Predictions of a model fitted to DFT for materials that may not exist:

GaVO4 in P2/c
functional: ML-DFT-r2SCAN
electron–LO-phonon coupling constant αe: 2.81

SiAsS in Pnna
functional: ML-r2SCAN+rVV10 and r2SCAN
electron–LO-phonon coupling constant αe: 0.39